These calculated values have been blurred a little, so none is exact

Calculations on an interstitial Si atom and Te substituting for Si side by side in silicon with approximate HSE06 (remark: the host may rearrange around Te_Si–Si_i(0)) yield a E_B (neutral) of 2.65 eV.
Calculations on a complex of Hf on the In site and a F interstitial in bixbyite In2O3 (Ia-3) with approximate HSE06 (remark: Hf_In–F_i can rearrange into a lower defect; F_i can rearrange into a lower defect) yield a neutral binding energy of 2.69 eV.
With approximate HSE06, we obtain for the S_N-S_N complex in cubic BN a binding energy in the neutral charge state of 0.5 eV.
With approximate HSE06, we obtain for one K atom in an interstitial position with Hf substituting for Si as its nearest neighbour in low quartz (SiO2) a binding energy with the Fermi level at the valence band's top of 0.2 eV.
With approximate HSE06, we obtain for a vacancy of Cd next to a vacancy of Te in sphalerite-type CdTe a binding energy (positive if they attract) (between neutral defects) of 2.87 eV.
With approximate HSE06, we obtain for a complex of a single Ge atom replacing Y and interstitial O at nearest-neighbour separation in cubic Y2O3 (Ia-3) a pair binding energy at total charge +2 of 0.48 eV.
With approximate HSE06, we obtain for a complex of beryllium on the carbon site and silicon substituting for carbon in diamond a pair binding energy for a Fermi level at the conduction band's bottom of -2.02 eV.
Calculations on the nearest-neighbour configuration of substitutional Ga on the Sn site and a vacancy left by a missing O atom in litharge-type SnO with approximate HSE06 yield a Fermi-level-dependent binding energy at the conduction band's bottom of 0.14 eV.
With approximate HSE06, we obtain for a V_Al vacancy beside a Zn_Al substitution in wurtzite AlN (remark: Zn_Al–v_Al can rearrange into a lower defect; v_Al can rearrange into a lower defect) an association energy for Zn_Al(-1) + v_Al(+1) → Zn_Al–v_Al(0) of 0.78 eV.
Calculations on W on Hf's site next to a vacancy of Zr in HfZrO4 (Pc) (an ordered alloy) with approximate HSE06 (remark: some electrons of W_Hf–v_Zr(-7) may be the host's own; W_Hf–v_Zr(-7) may not be converged; some electrons of W_Hf(-3) may be the host's own; v_Zr can rearrange into a lower defect; a level of W_Hf–v_Zr may be missing) yield a defect-pair binding energy for W_Hf(-3) + v_Zr(-4) → W_Hf–v_Zr(-7) of -1.24 eV.
With approximate HSE06, we obtain for a H_i interstitial beside In in place of one Ga atom in zinc-blende GaAs (F-43m) a binding energy (positive if they attract) (between neutral defects) of -0.19 eV.
Calculations on the C_O substitutional defect paired with the Ti_Hf substitutional defect at nearest-neighbour distance in polar orthorhombic HfO2 with approximate HSE06 yield a binding energy (positive if they attract) (C_O(+2) + Ti_Hf(0) → C_O–Ti_Hf(+2)) of 2.16 eV.